At the ML-r2SCAN with HSE06's shift level, a-La2O3-SiO2-ZnO-MgO (molar ratio 37.9:40:12.4:9.7) (remark: a learned potential made the glass; this method failed a lab check) shows a predicted optical band gap E_g from the Tauc plot of 5.58 eV.

According to ML-r2SCAN+rVV10, CaSnO3 (10-14) [R-3]/AlInP2 (100) [P-4m2] [zincblende (110)] (remark: this method failed a lab check) has a work per unit area to separate the interface into two free surfaces of 1.66 J/m².

According to ML-HSE06 + spin-orbit coupling, an In0.25Al0.75As0.9375P0.0625/In0.25Al0.4375Ga0.3125As0.3125Sb0.6875 heterostructure grown on InP(110) (remark: this method failed a lab check) has an E_v(first layer) - E_v(second layer) of -0.88 eV.

At the ML-r2SCAN+rVV10 with HSE06 band edges level, the LaAlO3 (01-12) [R-3c]/InP (110) [F-43m] interface shows an E_v(film) - E_v(substrate) of -1.87 eV.

At the ML-r2SCAN with hybrid band edges level, the MoSe2 monolayer–amorphous Ta2S5 interface (remark: a learned potential made the glass; this method failed a lab check) shows an electron tunneling barrier of 0.47 eV.

At the ML-r2SCAN level, the (111) surface of HgIn2S4 [Fd-3m] (from the bulk band edges) shows an ionization energy of 6.15 eV.

According to ML-r2SCAN on a learned potential's paths, B_i diffusion in NbZnB [Cmcm, No. 63] (path: the easiest) has an activation barrier for hopping of 1.37 eV.

According to ML-r2SCAN+rVV10, amorphous Al23Sb4Te51S22 (remark: a learned potential made the glass) has an E of 24.5 GPa.

According to ML-r2SCAN, the Nb10Si7 (10-10) surface [P-31m, No. 162] has a surface energy σ of 2.32 J/m².

According to ML-PBEsol+U, Ga32O47S [C2] has a static dielectric constant ε_0 of 12.6.

According to ML-r2SCAN, La4Cu [I4/m] has an E_f of -0.03 eV per atom.

At the ML-r2SCAN level, MgLa2O4 [Pnma] (remark: without LO-TO splitting) shows an ω_max(Γ) of 715 1/cm.